Machine-learning estimates, not calculations

{"compound": "m-hafnium oxide", "system": "Hf antisite on the O site complexed with substitutional Si on the Hf site (Hf_O–Si_Hf)", "method": "ML-predicted DFT-HSE06", "remark": "shallow levels aren't counted", "(1−/0) CTL above the VBM [eV]": 4.77}
{"compound": "4H-silicon carbide", "system": "Cl at an interstitial site complexed with F at an interstitial site (Cl_i–F_i)", "method": "ML-DFT-HSE06", "remark": "shallow levels aren't counted", "(0/2+) CTL above the VBM [eV]": 0.63}